According to ML-r2SCAN with HSE06's shift, amorphous zinc aluminum germanium oxide (Zn$_{0.45}$Al$_{0.42}$Ge$_{0.13}$O$_{1.34}$) (remark: a learned potential made the glass; this method failed a lab check) has a predicted optical band gap (Tauc) of 3.62 eV.